ML-r2SCAN+rVV10 gives the Xe(110) [Fm-3m]/SrY₂O₄(001) [Pnma] interface (remark: this method failed a lab check) a W_sep of 0.20 J/m².
ML-r2SCAN+rVV10 predicts that the CoSi₂(110) [Fm-3m]/Ba₂SnO₄(001) [I4/mmm] interface (remark: this method failed a lab check) has a W_sep of 0.85 J/m².
ML-r2SCAN+rVV10 gives the PtTe₂(0001) [P-3m1]/BeSiN₂(010) [Pna2₁] interface (remark: this method failed a lab check) a W_sep of 0.44 J/m².
ML-r2SCAN+rVV10 gives the RuSe₂(100) [Pa-3]/GaBO₃(10-14) [R-3c] interface (remark: this method failed a lab check) a W_sep of 0.70 J/m².
ML-r2SCAN+rVV10 gives the Ir(100) [Fm-3m]/ScNbO₄(010) [P2/c] interface (remark: this method failed a lab check) a W_sep of 1.55 J/m².
ML-r2SCAN+rVV10 gives the NaMgF₃(010) [Pnma]/CuAlS₂(110) [I-42d] interface (remark: this method failed a lab check) a W_sep of 0.80 J/m².
ML-r2SCAN+rVV10 gives the Cu₂CdSnTe₄(001) [I-42m]/BaTiO₃(100) [P4mm] interface (remark: this method failed a lab check) a W_sep of 0.60 J/m².
ML-r2SCAN+rVV10 gives the RbHoO₂(0001) [R-3m]/BaO(100) [Fm-3m] interface (remark: this method failed a lab check) a W_sep of 0.20 J/m².